Crystal; Space group; Method; Electron effective mass m* [m0]
SrGe(PO₄)₂; P-3m1; ML-r2SCAN; 0.60
GdHBrF; R-3m; ML-r2SCAN; 18.1
rubidium potassium oxide (Rb₇K₅O₆); Amm2; ML-r²SCAN+rVV10; 0.42
magnesium cobalt rhodium oxide (Mg₂CoRh₃O₈); Fd-3m; ML-r²SCAN+U; 2.11
CdP₈Pb₃O₁₆; Cm; ML-r²SCAN+rVV10; 1.55
HfZnSeS₂O₁₂; R-3m; ML-r2SCAN; 1.26
K₃Mn₂F₂Cl₅; I4/mmm; ML-r²SCAN+U+rVV10; 0.75
BaPdTeO₆; P312; ML-r2SCAN; 2.49